Estimates, from a fitted model

Columns: ML-estimated thermal conductivity κ [W/(m K)]; ML-estimated highest zone-centre phonon frequency [meV]; ML-estimated volume per atom [Å³/atom]; ML-estimated Debye temperature [K]; ML-estimated heat of formation [eV/atom]
Tl3AgS2, 0.455 30 25.8 117 -0.30
La3Al5S12, 1.64 61 22.0 338 -1.80
GdAs2O4, 2.51 98 15.52 301 -2.22
Zn0.66Ba0.34Se, 1.08 29 25.9 231 -1.37
K3BaHI4, 0.77 50 38.2 137 -1.58
Cs2MgAg4I6Cl2, 0.171 33 35.5 106 -1.05
AgRbI2, 0.329 15 39.1 106 -1.01
Ba3PN, 1.06 59 29.9 176 -0.96